ML estimates.

* Al0.75Ga0.25P/In0.0625Al0.9375P on GaAs(001): ML-HSE06 + spin-orbit coupling (remark: this method failed a lab check) hole barrier from the first layer into the second layer 0.13 eV
* In0.5625Al0.4375As/In0.25Ga0.75As on InAs0.625P0.375(001): ML-HSE06 + spin-orbit coupling (remark: this method failed a lab check) hole barrier from the first layer into the second layer -0.37 eV
* Al0.8125Ga0.1875As0.9375P0.0625/In0.0625Al0.9375As0.9375P0.0625 grown on GaAs(110): ML-HSE06 + spin-orbit coupling (remark: this method failed a lab check) hole barrier from the first layer into the second layer 0.04 eV
* In0.75Al0.25As0.625P0.375/AlSb grown on InP(001): ML-HSE06 + spin-orbit coupling (remark: this method failed a lab check) hole barrier from the first layer into the second layer -0.73 eV
* Ga0.875In0.125As/Ga0.6875In0.3125P grown on Al0.8125Ga0.1875As(001): ML-HSE06 + spin-orbit coupling (remark: this method failed a lab check) hole barrier from the first layer into the second layer 0.44 eV
* Al0.1875Ga0.8125As0.375Sb0.625/Al0.25Ga0.75As0.9375Sb0.0625 grown on MgS0.75Te0.25(001): ML-HSE06 + spin-orbit coupling (remark: this method failed a lab check) hole barrier from the first layer into the second layer 0.48 eV
* Si0.75Ge0.125Sn0.125/Si0.875Ge0.125 on GaAs(001): ML-HSE06 + spin-orbit coupling (remark: this method failed a lab check) hole barrier from the first layer into the second layer 0.14 eV
* In0.125Al0.6875Ga0.1875N/In0.25Al0.0625Ga0.6875N on GaN(0001): ML-HSE06 + spin-orbit coupling (remark: this method failed a lab check) hole barrier from the first layer into the second layer -0.54 eV
* AlP0.625As0.375/Zn0.875Hg0.125S grown on GaAs0.875P0.125(110): ML-HSE06 + spin-orbit coupling (remark: this method failed a lab check) hole barrier from the first layer into the second layer 0.66 eV
* Al0.125Ga0.875Sb/AlSb on GaSb(001): ML-HSE06 + spin-orbit coupling (remark: this method failed a lab check) hole barrier from the first layer into the second layer 0.39 eV
* Sn0.09375Ge0.90625/Si0.84375Ge0.125Sn0.03125 grown on Si(001): ML-HSE06 + spin-orbit coupling (remark: this method failed a lab check) hole barrier from the first layer into the second layer 1.00 eV
* InP0.625As0.375/MgSe grown on InP(001): ML-HSE06 + spin-orbit coupling (remark: this method failed a lab check) hole barrier from the first layer into the second layer 1.61 eV